formula, symmetry, theory, interband contribution to ε2 at 0.5 eV
Ni₃MgSr₂P₄, P4̄m2, ML-DFT (r2SCAN), 55
Yb₃TiRa₄O₁₂, Im3̄m, ML-r2SCAN+U, 7.5
GaSrRh₂, P4/mmm, ML-DFT (r2SCAN), 30.5
Al₂Zn₂Au₂Mg, R3̄m, ML-DFT (r2SCAN), 56
BiIn₃Sc₃SbTe₅, P3, ML-r2SCAN+rVV10, 5.0
Y3AgGa2, P-3m1, ML-DFT (r2SCAN), 28.4
CaAu8Cu2, C2/m, ML-DFT (r2SCAN), 97
Al₂GaPt₄Y, R3̄m, ML-DFT (r2SCAN), 45.2
Cu₄Zr₃P₂, P6̄2m, ML-DFT (r2SCAN), 36.1
Cr₃Zn₁₃Mg₃Ca₄, Pm3̄m, ML-DFT (r2SCAN), 79
AlTaZr₂, Pmmm, ML-DFT (r2SCAN), 53
Rh₆FeHf, P4/mmm, ML-DFT (r2SCAN), 79
PdRuFeNb, I4̄m2, ML-DFT (r2SCAN), 40.3
Ga₅Ba₅Si, P6̄m2, ML-DFT (r2SCAN), 13.0
AgCa₄Sr, P2₁/m, ML-DFT (r2SCAN), 80
Ni₂₈Co₃Mn₂Hf₄, R3m, ML-DFT (r2SCAN), 88
Sm₃Ge₂C₂, C2/m, ML-DFT (r2SCAN), 22.2
Ir₄V₆Nb₂C₃N, P4̄2₁m, ML-DFT (r2SCAN), 83
Co₄ScBaAs₈, Immm, ML-DFT (r2SCAN), 27.5
AuSrSi₃, I4mm, ML-DFT (r2SCAN), 33.8
Bi₃SnSc₈Te₄, R3̄m, ML-r2SCAN+rVV10, 3.38
ordered NbW₀.₇₅Mo₀.₂₅, Pmmm, ML-DFT (r2SCAN), 46
Ir₆RhNb, R3̄c, ML-DFT (r2SCAN), 164
Tc₃Mg₂, I4/mmm, ML-DFT (r2SCAN), 17.8